# ML estimates for possibly hypothetical materials (not simulated directly)

Calculations on ZrCrS₁₂ (space group P2₁/c, monoclinic) with ML-optB86b-vdW yield an estimated bandgap of 0.10 eV.